{"compound": "PbV2(AsO4)2(OH)2", "space_group": "C2/m, no. 12", "method": "ML-r2SCAN+U shifted to the HSE06 gap", "ideal PCE at 0.5 μm absorber thickness (direct transitions only) [%]": 1}
{"compound": "MoMnAlTe", "space_group": "P-3m1, no. 164", "method": "ML-r2SCAN meta-GGA", "E_coh per atom [eV atom⁻¹]": 3.8}
{"compound": "Mn6Ag2IrPt3", "space_group": "C2/c, no. 15", "method": "ML-r2SCAN meta-GGA", "smallest principal plasma frequency [eV]": 2.1}
{"compound": "Ni2Si(101)/BaO2H2(10-1) Schottky contact", "method": "ML-r2SCAN+rVV10 with HSE06 band edges", "remark": "this method failed a lab check", "barrier height Φ_Bp [eV]": 3.7}
{"compound": "RbCs2TaSe4", "space_group": "I-42m, no. 121", "method": "ML-r2SCAN+rVV10", "energy spacing of the two uppermost valence bands [eV]": 0.00}
{"compound": "La4HoCu2Si8Pd6", "space_group": "Cm, no. 8", "method": "ML-r2SCAN meta-GGA", "imaginary part of the interband dielectric function at 0.5 eV": 61}
{"compound": "SnZrSe4", "space_group": "P3m1, no. 156", "method": "ML-r2SCAN+rVV10", "net magnetic moment μ [μB per atom]": 0.00}
{"compound": "Rh2Ag3W3", "space_group": "Immm, no. 71", "method": "ML-r2SCAN meta-GGA", "v_F,rms [×10⁵ m/s]": 5.2}
{"compound": "Ba2BeCu3As4", "space_group": "P-4m2, no. 115", "method": "ML-r2SCAN meta-GGA", "average interband contribution to Im(ε) in the 800–2500 nm range": 8}
{"compound": "YbCuSn", "space_group": "P63/mmc, no. 194", "method": "ML-r2SCAN meta-GGA", "ρ [g/cc]": 8.9}
{"compound": "LiGaSi2(110) slab", "space_group": "Imm2, no. 44", "method": "ML-r2SCAN meta-GGA", "mean in-plane tensile surface stress [N/m]": 0.6}
{"compound": "Na4Ni(P2O7)F2", "space_group": "Imma", "method": "ML-r2SCAN+U", "66 component of the elastic stiffness tensor in Voigt notation [GPa]": 34}
{"compound": "Ca2TiPd2Se8", "space_group": "Fmmm, no. 69", "system": "temp. 300 K", "method": "ML-r2SCAN meta-GGA", "median phonon mean free path for heat conduction [nm]": 14}
{"compound": "Sm7Sc6ZnCu9Si21", "space_group": "Cmmm, no. 65", "method": "ML-r2SCAN meta-GGA", "reflectance (λ = 550 nm) [%]": 52}
{"compound": "Ga3PO4F10", "space_group": "P63, no. 173", "method": "ML-r2SCAN+rVV10 and r2SCAN", "maximum effective transverse piezoelectric coefficient e_31,f [C m⁻²]": 0.17}
{"compound": "Sm3InO6", "space_group": "Pnnm, no. 58", "method": "ML-r2SCAN meta-GGA", "electron effective mass along the c axis [m₀]": 0.4}
{"compound": "Te2RhAu3Ga4", "space_group": "F222, no. 22", "method": "ML-r2SCAN meta-GGA", "imaginary part of the interband dielectric function at 0.75 eV": 38}
{"compound": "BaSr14Mg", "space_group": "Amm2, no. 38", "method": "ML-r2SCAN meta-GGA", "44 component of the elastic stiffness tensor in Voigt notation [GPa]": 6}
{"compound": "Sc4Co2Al5Sn4", "space_group": "P-42m, no. 111", "method": "ML-r2SCAN meta-GGA", "maximum local magnetic moment [μB]": 0.7}
{"compound": "C4H12CuN10O2", "space_group": "P21/c, no. 14", "method": "ML-r2SCAN+rVV10", "net magnetic moment μ [μB per atom]": 0.02}
{"compound": "HfSc2BiN", "space_group": "P4/mmm, no. 123", "method": "ML-r2SCAN+rVV10", "imaginary part of the interband dielectric function at 2 eV": 11}
{"compound": "R-3m Ba3V2O8(01-12) on R-3m Bi2Te2Se(0001)", "method": "ML-r2SCAN+rVV10", "potential step due to the interface dipole [eV]": -0.4}
{"compound": "As8Pd", "space_group": "I4/mmm, no. 139", "method": "ML-r2SCAN meta-GGA", "reflectance dip wavelength [nm]": 527}
{"compound": "LiBe2AlO4", "space_group": "R-3m, no. 166", "method": "ML-DD-r2SCANH with spin-orbit coupling", "E_g^dir − E_g (DD-r2SCANH) [eV]": 0.05}